{"formula": "monoclinic HfSeO5", "sg": "#15", "case": "at 300 K", "xc": "ML-DFT-r2SCAN", "frequency below which heat is carried (90%) [cm-1]": 241}
{"formula": "orthorhombic zirconium chloronitride", "sg": "#59", "case": "at 300 K", "xc": "ML-r2SCAN+rVV10", "frequency below which heat is carried (90%) [cm-1]": 378}
{"formula": "tetragonal iron sulfide (Fe4S5)", "sg": "#85", "case": "at 300 K", "xc": "ML-DFT-r2SCAN", "frequency below which heat is carried (90%) [cm-1]": 110}
{"formula": "monoclinic MnSc2O10P2", "sg": "#14", "case": "at 300 K", "xc": "ML-r2SCAN+U", "frequency below which heat is carried (90%) [cm-1]": 266}
{"formula": "orthorhombic magnesium tin arsenide (MgSnAs2)", "sg": "#46", "case": "at 300 K", "xc": "ML-DFT-r2SCAN", "frequency below which heat is carried (90%) [cm-1]": 86}
{"formula": "hexagonal GaTe3Br9", "sg": "#173", "case": "at 300 K", "xc": "ML-DFT-r2SCAN", "frequency below which heat is carried (90%) [cm-1]": 55.1}
{"formula": "Rb6Zr3Ge14Ir6Se16S18", "sg": "R-3m", "case": "at 300 K", "xc": "ML-r2SCAN+rVV10", "frequency below which heat is carried (90%) [cm-1]": 95}
{"formula": "trigonal molybdenum(II) iodide", "sg": "#164", "case": "at 300 K", "xc": "ML-r2SCAN+rVV10", "frequency below which heat is carried (90%) [cm-1]": 67.4}